ML estimates (not first-principles results):

Compound, Space group, Case, Method, Remark, Result
a-Al₀.₉La₀.₁O₁.₅/Ge₇Sn, -, -, ML-r2SCAN with hybrid band edges, a learned potential made the glass; this method failed a lab check, ΔE_c (insulator relative to the semiconductor) 3.30 eV
Ca2ThSiMo2O12, I41/a, (112) surface, ML-r2SCAN, -, surface energy 0.85 J m-2